Predictions of a model fitted to DFT for possibly hypothetical materials (not calculations):

Calculations on a B2 HoRh(100) contact on cubic ZnAl2O4(100) with ML-r2SCAN+rVV10 with HSE06 band edges (remark: this method failed a lab check; 4f levels left out) yield an electron barrier of 2.01 eV.

With ML-r2SCAN+rVV10 with HSE06 band edges, we obtain for a WC-type ZrTe(11-20) contact on trigonal MgCl2(0001) (remark: this method failed a lab check) an electron barrier of 1.19 eV.

Calculations on a fcc Au(110) contact on trigonal CaIr2P2(0001) with ML-r2SCAN+rVV10 with HSE06 band edges (remark: this method failed a lab check) yield an electron barrier of 0.49 eV.

Calculations on a cubic NiAl(110) contact on cubic ZnS(110) with ML-r2SCAN+rVV10 with HSE06 band edges (remark: this method failed a lab check) yield an electron barrier of 1.19 eV.